Machine-learning estimates, not calculations

* Tm(10-11) on SrAs(10-10): ML-r2SCAN+rVV10 (remark: this method failed a lab check: work of separation) work of separation 1.8 J/m2
* Sb2Te(0001) on MoP(0001): ML-r2SCAN+rVV10 work of separation 2.2 J/m2